Surrogate-model predictions

ML-predicted r²SCAN+rVV10 gives a film of Bi4Se3(0001) [R-3m] on LaSeF(0001) [P6_3/mmc] (remark: this method failed a lab check: work of separation) a work of separation of 0.52 J/m².